Estimated by a model fitted to DFT

crystal, method, work of separation (WoS) [J/m²]
hexagonal thulium(10-10)/tetragonal dimolybdenum nitride (100), estimated r²SCAN+rVV10, 3.4
Pnma Sb2Se3(100) on P-4m2 AlInAs2(001) [zincblende (100)], estimated r²SCAN+rVV10, 0.3
trigonal calcium metaantimonate (11-20)/orthorhombic dicalcium germanide (100), estimated r²SCAN+rVV10, 2.1
B3 aluminum antimonide (100)/rhombohedral CaGa2As2(11-20), estimated r²SCAN+rVV10, 1